However they are worded, all statements below give machine-learned estimates of the named method's results, not calculations or measurements. Some random noise has been added.

Going by surrogate r²SCAN+rVV10, the relaxed interfacial work of separation for Pt (001) bonded to SiO₂ (111) (α-cristobalite type) with 2.9 atoms/nm² of Cl in between (remark: this method failed a lab check: a work of adhesion's change between two substrates) should be about 0.45 J/m².
Surrogate HSE06 complex binding energy (sum of the two neutral formation energies minus that of the neutral pair) for the 1NN complex of an added O atom on top of the layer with one Ni atom in place of a host W atom in monolayer WS₂: 1.7 eV.
In the surrogate HSE06 description of the complex formed by a chlorine substitutional on oxygen and silver in an interstitial position (Cl<sub>O</sub>–Ag<sub>i</sub>) in C-type O<sub>3</sub>Sc<sub>2</sub>, the E<sub>bind</sub> (neutral defects, energy released on pairing) is about -0.3 eV.
According to surrogate r2SCAN, the film-substrate work of separation (including relaxation, with the impurity remaining on the surface where it is more stable) for the Ta (110)/Al₂O₃ (112̄0) (corundum type) junction incorporating 2.8e14 S atoms per square centimetre (remark: not checked against measurements) equals about 0.67 J/m².
The short answer is that the surrogate r2SCAN relaxed adhesion energy (work per area to split the interface, minimized over which surface keeps the impurity) for an interface holding 3/4 ML of O between Ni (001) and delafossite-structured PtCoO₂ (011̄2) (remark: not checked against measurements) is 1.2 J/m².
